{"formula": "Be4GaLaAs2Se4", "sg": "P2", "case": "carriers: holes", "xc": "ML-HSE06 with spin-orbit coupling where it matters, averaged at 300 K, over all directions", "mean hole mass in HSE06 [mₑ]": 0.44}
{"formula": "Rb2CuAuS2", "sg": "C2/m", "xc": "ML-r²SCAN+rVV10", "hole mass [m_e]": 1.08}